Machine-learning estimates, not calculations

| formula | space group | case | theory | remark | result |
|---|---|---|---|---|---|
| polar orthorhombic HfO2 | Pca21 | P_Hf-Y_Hf complex | ML-predicted HSE06 | - | binding energy in the neutral charge state 4.38 eV |
| HfZrO4 | Pc | nearest-neighbour pair of an interstitial F atom and B at a site normally held by Zr, an ordered alloy | surrogate HSE06 | shallow levels aren't counted | 0/-2 level relative to the VBM 1.72 eV |
| beta-Ga₂O₃ | - | defect pair of a vanadium interstitial and Be incorporated on the Ga sublattice | surrogate hybrid DFT (HSE06) | - | association energy for Fermi energy at the conduction band edge (energy cost of separating the pair) 0.84 eV |
| α-Al2O3 | R-3c | Ti on the Al site next to a Co interstitial | ML-HSE06 | - | association energy for Ti_Al(+1) + Co_i(+3) → Ti_Al–Co_i(+4) -1.25 eV |
| YF3 | Pnma | migration of interstitial bromine, orthorhombic, charge -1 | ML-predicted HSE06 | - | migration barrier 0.75 eV |
| C | No. 227 | boron on a lattice site next to the vanadium interstitial | ML-predicted HSE06 hybrid DFT | shallow levels aren't counted | transition level below conduction band (+1/0) 2.06 eV |
| CuAu-I ordered InGaAs2 | P-4m2 | Cu_Ga-Y_Ga complex, an ordered alloy | estimated HSE06 | shallow levels aren't counted | -1/-2 level below the conduction band minimum 0.29 eV |
| wurtzite AlN | P63mc | Fe_Al-O_N complex | ML-estimated HSE06 | - | E_B (neutral) 3.11 eV |
| rutile TiO2 | - | Sb_Ti-Co_i complex | ML-HSE06 | shallow levels aren't counted | +2/+1 charge-state transition energy above the VBM 3.01 eV |
| alpha-BeO | - | titanium atom occupying a beryllium site paired with a Zn_Be substitution | ML-predicted HSE06 | - | association energy for Ti_Be(-2) + Zn_Be(-2) → Ti_Be–Zn_Be(-4) -0.24 eV |
| zinc-blende GaSb | F-43m | As on Ga's site next to interstitial Co | ML-HSE06 | - | binding energy with pair and constituents neutral 0.32 eV |
| monoclinic ZrO2 | P21/c | As on Zr's site next to Ca on Zr's site | ML-estimated HSE06 | shallow levels aren't counted | energy of the +1/-1 transition above the valence band top 1.24 eV |
| 2H-MoS2 | P63/mmc | substitutional Ga on the Mo sublattice paired with Si in place of one Mo atom | ML-estimated HSE06 | shallow levels aren't counted | transition level below conduction band (-2/-3) 0.53 eV |
| alpha-quartz SiO2 | P3221 | first-neighbour pair formed by the Be-on-Si substitution and a single C atom replacing O | ML-estimated HSE06 | shallow levels aren't counted | 0/-1 thermodynamic level below the CBM 2.93 eV |
| CaF2 | Fm-3m | Cu atom at an interstitial site in the 0 charge state, fluorite-type | estimated HSE06 | - | migration barrier 1.17 eV |
| wurtzite GaN | - | substitutional K on the Ga site with a vacant N site as its nearest neighbour | surrogate HSE06 | - | complex binding energy with E_F at mid-gap 2.58 eV |
| bulk 2H-WS2 | - | Br on S's site next to Y on W's site | ML-HSE06 | - | binding energy for Br_S(+1) + Y_W(-2) → Br_S–Y_W(-1) 1.2 eV |
| wurtzite ZnO | - | O-site C with an adjacent O vacancy [-2] | estimated r2SCAN | - | hopping barrier for long-range diffusion 2.76 eV |
| hexagonal BN | - | one In atom in place of a host B atom immediately neighbouring Cr at an interstitial site | surrogate HSE06 | - | energy lowering upon pairing, In_B(0) + Cr_i(0) → In_B–Cr_i(0) 2.11 eV |
| cubic BAs | F-43m | nearest-neighbour pair of substitutional W on the B site and Be at a site normally held by B | estimated HSE06 | - | binding energy of the +2 complex 1.23 eV |
| hafnon, HfSiO4 | - | complex of an aluminum atom occupying a silicon site and sodium in place of one hafnium atom | ML-HSE06 | shallow levels aren't counted | location of ε(+1/0) above the valence band edge 0.4 eV |
| SiC | - | Hf substituting Si and migrating via a Si vacancy carrying total charge +4, 4H | estimated HSE06 | - | migration barrier 4.57 eV |
| ZnSe | F-43m | interstitially diffusing Mo with charge 0, zinc-blende | estimated r2SCAN | - | energy barrier for diffusion (excluding formation) 1 eV |
| hexagonal La2O3 | P-3m1 | Hf_La-P_La complex | ML-estimated HSE06 | - | E_B (neutral) 0.62 eV |
| orthorhombic Si2N2O | - | B on Si's site next to Nb on Si's site | ML-predicted HSE06 | - | binding energy of the +1 complex 0.45 eV |
| zinc-blende InP | F-43m | B on In's site next to interstitial vanadium (V, which isn't a vacancy) | ML-estimated HSE06 | - | binding energy (positive if they attract) (between neutral defects) 0.48 eV |
| tetragonal SrTiO3 | I4/mcm | one Mg atom in place of a host Ti atom and Fe occupying one Ti site side by side | ML-HSE06 | - | pair binding energy (Fe_Ti(+1) + Mg_Ti(0) → Fe_Ti–Mg_Ti(+1)) 0.27 eV |
| GaP | - | Mo atom at an interstitial site carrying total charge +2, zinc-blende | ML-predicted HSE06 | - | activation energy for migration 1.43 eV |
| zinc-blende SiGe | - | F on Ge's site next to P on Si's site, an ordered alloy | ML-HSE06 | - | defect-pair binding energy for F_Ge(+1) + P_Si(+1) → F_Ge–P_Si(+2) 0.69 eV |
| Si3N4 | - | interstitial Fe atoms in charge state +2, β-phase | ML-predicted r2SCAN | - | activation energy for migration 0.34 eV |
| InGaZnO4 | P2/m | Sc on Zn's site next to interstitial O, an ordered alloy | ML-predicted HSE06 | - | binding energy (positive if they attract) (Sc_Zn(+1) + O_i(0) → Sc_Zn–O_i(+1)) 0.23 eV |
| cubic Sc2O3 | Ia-3 | single H interstitial adjacent to As occupying one O site | surrogate HSE06 | - | binding energy of the complex formed via As_O(+1) + H_i(+1) → As_O–H_i(+2) 0.36 eV |